La3ScS6 (space group R-3) | ML-r2SCAN meta-GGA | static k value: 15
BaLaMgRuO6 (space group Pc, monoclinic) | ML-r2SCAN and HSE06 | static k value: 23